## Mn2GeO4 in Pbam, no. 55, (100) facet, from the bulk band edges
ML-HSE06 results
ionization energy: 4.94 eV

## InRhScF6 (indium rhodium scandium fluoride) in P312, no. 149, (11-20) facet, from the bulk band edges
ML-HSE06 results
ionization energy: 6.57 eV

## LiNbMoO6 in Pbcn, (010) surface, from the bulk band edges
ML-HSE06 results
ionization energy: 8.89 eV

## YCrO3 (yttrium chromium oxide) in Pnma, no. 62, (010) facet, from the bulk band edges
ML-r²SCAN results
ionization energy: 5.16 eV

## AlCoO3 (aluminum cobalt oxide) in R-3c, no. 167, (10-14) facet, from the bulk band edges
ML-HSE06 results
ionization energy: 8.45 eV

## Sn2SiS4 in Cm, no. 8, (001) facet, from the bulk band edges
ML-r2SCAN+rVV10 results
ionization energy: 5.17 eV

## Bi6SnSe10 in R-3m, (0001) surface, from the bulk band edges
ML-HSE06 results
ionization energy: 5.77 eV

## MgAlCdAgS4 in P63mc, no. 186, (11-20) facet, from the bulk band edges
ML-r²SCAN results
ionization energy: 5.99 eV

## Bi(SO4)F in C2/m, no. 12, (201) facet, from the bulk band edges
ML-HSE06 results
ionization energy: 8.83 eV

## Ca2CO4 in Fddd, (111) surface, from the bulk band edges
ML-HSE06 results
ionization energy: 5.65 eV

## PbHfO3 (lead hafnium oxide) in R-3, no. 148, (11-20) facet, from the bulk band edges
ML-HSE06 results
ionization energy: 6.22 eV

## Ca8As2S5 in C2/m, no. 12, (31-1) facet, from the bulk band edges
ML-r²SCAN results
ionization energy: 3.56 eV

## CaCN2 in R-3m, no. 166, (01-12) facet, from the bulk band edges
ML-r²SCAN results
ionization energy: 5.01 eV

## YCl2·2H2O in C2/m, no. 12, (010) facet, from the bulk band edges
ML-r2SCAN+U+rVV10 results
ionization energy: 7.25 eV

## Cs2Te (cesium telluride) in Pnma, no. 62, (001) facet, from the bulk band edges
ML-HSE06 results
ionization energy: 3.29 eV

## Cs4Ca3H10 (cesium calcium hydride) in I4/mmm, no. 139, (110) facet, from the bulk band edges
ML-HSE06 results
ionization energy: 4.91 eV

## beta-BaAlF5, (001) facet, from the bulk band edges
ML-r²SCAN results
ionization energy: 8.17 eV

## CaZn2(PO4)2 in R-3, no. 148, (01-12) facet, from the bulk band edges
ML-HSE06 results
ionization energy: 8.57 eV

## MgCrO4 in P2/c, (010) surface, from the bulk band edges
ML-HSE06 results
ionization energy: 8.23 eV

## SnF2 (tin fluoride) in Pbcn, no. 60, (121) facet, from the bulk band edges
ML-r²SCAN results
ionization energy: 6.13 eV

## Ba6Nb5PbNO18 in I-4, no. 82, (100) facet, from the bulk band edges
ML-HSE06 results
ionization energy: 5.65 eV

## SrCa3Y4Sc4O16 in Pnma, (001) surface, from the bulk band edges
ML-HSE06 results
ionization energy: 6.03 eV

## Pb5Nb4O15 (lead niobium oxide) in P-3m1, no. 164, (0001) facet, from the bulk band edges
ML-HSE06 results
ionization energy: 5.90 eV

## BaSeS3 in P21/m, no. 11, (001) facet, from the bulk band edges
ML-HSE06 results
ionization energy: 5.30 eV

## MoO2F2 in P21/c, no. 14, (10-1) facet, from the bulk band edges
ML-HSE06 results
ionization energy: 10.21 eV

## ZnCdS2 (zinc cadmium sulfide) in Pmn21, no. 31, (100) facet, from the bulk band edges
ML-HSE06 results
ionization energy: 6.60 eV

## ScPS in Pnma, no. 62, (001) facet, from the bulk band edges
ML-HSE06 results
ionization energy: 5.99 eV

## Be2SiSe4 in Pnma, no. 62, (121) facet, from the bulk band edges
ML-HSE06 results
ionization energy: 6.59 eV

## AlB3O6 in R3, no. 146, (0001) facet, from the bulk band edges
ML-HSE06 results
ionization energy: 8.95 eV

## Ba3Mn2O8 (barium manganese oxide) in Pnnm, no. 58, (100) facet, from the bulk band edges
ML-r2SCAN+U results
ionization energy: 5.09 eV

## MgCd4Te5 (magnesium cadmium telluride) in I-4m2, no. 119, (001) facet, from the bulk band edges
ML-r²SCAN results
ionization energy: 5.44 eV

## MgAlSiO4F in P-1, no. 2, (001) facet, from the bulk band edges
ML-HSE06 results
ionization energy: 9.04 eV